Surrogate-model predictions

C (Fd-3m), Si on C's site next to interstitial Li by estimated HSE06 (remark: shallow levels aren't counted) → thermodynamic +1/0 level above the valence band 4.32 eV
wurtzite AlN (P63mc), nearest-neighbour configuration of Ti occupying one Al site and an interstitial Cr atom by ML-predicted HSE06 (remark: shallow levels aren't counted) → position of the +4/+3 level above the VBM 0.03 eV
Hf0.5Zr0.5O2 in hafnia's polar orthorhombic form, with Hf and Zr in alternate (001) planes, C_Hf-Ti_Hf complex by surrogate HSE06 → neutral complex dissociation energy 0.56 eV
rutile GeO2, nitrogen substituting for oxygen paired with zirconium at a germanium site by surrogate HSE06 → binding energy evaluated at mid-gap -0.27 eV
monoclinic HfO2, one Si atom in place of a host Hf atom immediately neighbouring one Li atom in place of a host Hf atom by estimated HSE06 → binding energy of the pair in charge state -3 1.01 eV
β-Si3N4, Mn at an interstitial site and a single Ga atom replacing N side by side by ML-predicted HSE06 (remark: shallow levels aren't counted) → transition level for -1/-2 relative to the VBM 5.03 eV
c-In2O3, Cl-on-O substitution with a single P atom replacing In as its nearest neighbour by surrogate HSE06 (remark: shallow levels aren't counted) → transition level above valence band (+3/+1) 1.98 eV
2H-MoS2, aluminum atom occupying a molybdenum lattice site complexed with a vanadium interstitial defect by estimated HSE06 → complex binding energy (energy released on pairing) for Al_Mo²⁻ + vanadium_i¹⁺ ⇌ (Al_Mo-vanadium_i)¹⁻ 2.52 eV
bixbyite Y2O3, Cu atom at an interstitial site [+2] by ML-r2SCAN → long-range migration barrier 0.91 eV
silicon, Ag_Si substitution paired with a V_Si vacancy by surrogate HSE06 (remark: shallow levels aren't counted) → transition level for 0/-1 relative to the VBM 0.41 eV
hafnon (HfSiO4), nearest-neighbor pair of a Ni interstitial and B substituting for Hf by ML-predicted HSE06 (remark: shallow levels aren't counted) → -2/-3 ionization level above the VBM 6.36 eV
3C-SiC, substitutional Ta on the C site next to S substituting for Si by surrogate HSE06 → Fermi-level-dependent binding energy at the valence band's top -0.58 eV
Ni (Fm-3m), Y hopping via vacancies, fcc, on Ni's site, paired with a vacancy of Ni by estimated r2SCAN → migration barrier 1.53 eV
wurtzite GaN (P63mc), Zn on Ga's site next to interstitial vanadium (V, which isn't a vacancy) by ML-estimated HSE06 (remark: shallow levels aren't counted) → (2+/+) thermodynamic transition level above the valence band edge 1.89 eV
β-Ga2O3, one Sn atom in place of a host Ga atom and a single N interstitial on neighbouring sites by surrogate HSE06 (remark: shallow levels aren't counted) → transition level for +2/+1 relative to the VBM 1.91 eV
α-quartz SiO2, nearest-neighbor pair of Y at a Si site and Li replacing a Si atom by surrogate HSE06 → binding energy when E_F lies at mid-gap 0.95 eV
tetragonal SrTiO3 (I4/mcm), P_Sr substitution paired with Zn substituting for Sr by ML-predicted HSE06 (remark: shallow levels aren't counted) → thermodynamic charge transition level (-1/-3) from the valence band 3.28 eV
ZnTe (F-43m), mobile interstitial P carrying total charge -1, zinc-blende by surrogate r2SCAN → long-range migration barrier 0.67 eV
InGaZnO4 (P2/m), Ti in place of one Zn atom beside Sr at a Ga site, an ordered alloy by ML-estimated HSE06 (remark: shallow levels aren't counted) → thermodynamic +2/+1 level above the valence band 0.14 eV
BN (F-43m), Ga in place of one N atom paired with an extra, interstitial K atom by ML-estimated HSE06 → binding energy with pair and constituents neutral 3.92 eV
Si2N2O, As atom at an interstitial site in charge state +3, orthorhombic by ML-estimated HSE06 → migration barrier 1.02 eV
rhombohedral LaAlO3 (R-3c), S_O-O_i complex by estimated HSE06 (remark: shallow levels aren't counted) → E(+4/+2) − E_VBM 1.38 eV
zinc-blende InP (F-43m), zinc substituting for indium beside arsenic in place of one indium atom by ML-estimated HSE06 → complex binding energy with E_F at the conduction band's bottom 0.06 eV
rock-salt MgO, +2 state of interstitially diffusing Pt by ML-predicted r2SCAN → hopping barrier for long-range diffusion 1.29 eV